Machine-learned estimates follow: all values approximate what the named method would give, and none is a calculation or measurement. Some random noise has been added.

We consider Mo(110) on SrO-ended SrTiO₃(001) with H impurities at 6.6e14 cm⁻² where the two meet (remark: this method failed a lab check: a work of adhesion's change between two substrates), for which the estimated r²SCAN+rVV10 work of adhesion (energy per area to part the interface into relaxed surfaces, leaving the impurity where the energy is lower) is about 0.8 J/m².
Question: For the Mo(110)/LiF(001) stack with a sheet density of 7.9e14 N atoms per cm² between the layers (remark: this method failed a lab check: a work of adhesion's change between two substrates), what is the impurity-modified work of separation in estimated r²SCAN+rVV10? Answer: 0.3 J/m².
At the estimated r²SCAN level, the work of separation after relaxation for a layer of Ag(001) on a substrate of Ta₂B(101) with Al at an areal density of 11.5 nm^-2 sandwiched between them (remark: not checked against measurements) is 2.1 J/m².
The estimated r²SCAN number for the relaxed work of separation (impurity left on the energetically preferred surface) of the Ir(111)/Ru-ended RuSi(111) interface with an amount of Cl equivalent to 0.57 ML (remark: not checked against measurements) is about 0.63 J/m².
